At the ML-r²SCAN level, Ir$_{3}$Ca/a-HfSiO$_{4}$ (remark: a learned potential made the glass) shows a work of separation W$_{sep}$ without relaxation of 1.68 J m-2. According to ML-r²SCAN, Pt$_{3}$Ba/a-HfO$_{2}$ (remark: a learned potential made the glass) has a work of separation W$_{sep}$ without relaxation of 1.78 J m-2. At the ML-r²SCAN level, crystalline Pb$_{3}$Ta/a-HfO$_{2}$ (remark: a learned potential made the glass) shows a work of separation W$_{sep}$ without relaxation of 0.75 J m-2. According to ML-r²SCAN, Ir$_{3}$Ga/a-HfO$_{2}$ (remark: a learned potential made the glass) has a work of separation W$_{sep}$ without relaxation of 1.68 J m-2. At the ML-r²SCAN level, largely disordered PbTa/a-ZrO$_{2}$ (remark: a learned potential made the glass) shows a work of separation W$_{sep}$ without relaxation of 1.12 J m-2. According to ML-r²SCAN, Ti3Hf on amorphous ZrO2 with 4.5 O/nm² between them (remark: a learned potential made the glass) has a work of separation W$_{sep}$ without relaxation of 4.14 J m-2. According to ML-r²SCAN, Zn$_{3}$Ni/a-Al$_{2}$O$_{3}$, with 2 interfacial O atoms per nm² (remark: a learned potential made the glass) has a work of separation W$_{sep}$ without relaxation of 1.76 J m-2. According to ML-r²SCAN, Pt$_{3}$Rh/a-ZrO$_{2}$ (remark: a learned potential made the glass) has a work of separation W$_{sep}$ without relaxation of 1.57 J m-2.